At the ML-PBE0 level, the strontium zirconium titanium oxide Sr4Zr3TiO12 (P-1) shows a density ρ of 5.36 g/cm³. According to ML-DFT (r2SCAN), BaFeV3 intermetallic (Pm-3m) has a ρ0λ product of 24.4 ×10⁻¹⁶ Ω m². According to ML-DFT (r2SCAN), YFe3Pt12 intermetallic (P4/mmm) has a DOS at EF with SOC of 0.639 per eV per atom. According to ML-DFT (r2SCAN), Lu2MgRuO6 (P21/c) has a vibrational Helmholtz free energy at 100 K of 62.6 meV atom⁻¹. According to ML-DFT (r2SCAN), Ni5Al3Sn2 intermetallic (Pbcn) has a magnetisation μ0M of 0.022 T. According to ML-r²SCAN+rVV10, Y6AgTe3Se2 (C2/m) has a ρλ product along the best axis of 29.7 ×10⁻¹⁶ Ω m². According to ML-DFT (r2SCAN), the yttrium silver zinc fluoride YAgZnF6 (P3) has a conduction-band effective mass along c of 0.57 m0. According to ML-r²SCAN+rVV10, CsCdInBr4 (P21/m) has a vibrational Helmholtz free energy at 600 K of -290 meV atom⁻¹.